Please note that all values here are machine-learned estimates of the indicated method's results, not actual calculations or measurements. Some random noise has been added.

For Ge containing Re at a site normally held by Ge and an interstitial Cl atom as nearest neighbours (remark: all defects neutral), the pair binding energy expected from ML-predicted HSE06 is 1.31 eV.
ML-predicted r2SCAN predicts the interface segregation energy (lowest-energy interface site minus semiconductor bulk site) for the vanadium interstitial in the interfacial region of Sc3Si5/SiGe(110) (remark: an idealized interface) to be -1.95 eV.
Evaluating the impurity-modified work of separation for an overlayer of Cu3Au(111) on rutile-type IrO2(110) with 4.2 atoms/nm² of C at the buried interface (remark: not checked against measurements) with ML-predicted r2SCAN gives about 1.58 J/m2.
[ML-predicted r2SCAN+rVV10] The work of separation (relaxed separated slabs minus the joined interface, per unit area, with the impurity on its preferred side) for C40-type NbSi2(11-21) coated with Ag(001), with C at 12.1 atoms per nm² at the boundary (remark: this method has passed no lab check, and failed one on pairs that react) is 1.01 J/m2.
The work of separation for Mo(110) bonded to Mo-ended CuAl2-type Mo2B(001) with an amount of H equivalent to 1/3 ML in between (remark: this method has passed no lab check, and failed one on pairs that react), according to ML-predicted r2SCAN+rVV10, is about 4.83 J/m².
Note that the ML-predicted HSE06 binding energy (neutral pair relative to its separate neutral parts, positive if bound) for a complex of Li at a site normally held by W and a single C atom replacing W at nearest-neighbour separation in WS2 (P63/mmc) is 0.99 eV.
For a single H interstitial at an interface site in the Ta2Ni (relaxed from COD 1524530)/Si(001) stack (remark: an idealized interface), ML-predicted r2SCAN gives the solute segregation energy (energy with the dopant at its preferred interface site less that with it in the semiconductor) as -0.82 eV.
The value we adopt for the ML-predicted r2SCAN interface segregation energy (referenced to the dopant inside the semiconductor, negative if the best interface site attracts it) of a single Co interstitial at the interface of K on Si(111) (remark: an idealized interface) is -0.95 eV.
Entry for Bi(0001) in contact with Ti-ended aluminium diboride-type TiB2(0001) across an interface containing B at a coverage of 2.29 ML (remark: not checked against measurements): ML-predicted r2SCAN interfacial work of separation = 1.30 J/m2.
For V(110)/NiSi2(110) (fluorite structure) with O impurities at 2.4e14 cm⁻² between film and substrate (remark: not checked against measurements), we find the ML-predicted r2SCAN work of adhesion (energy per area to part the interface into relaxed surfaces, leaving the impurity where the energy is lower) to be about 2.8 J/m2.
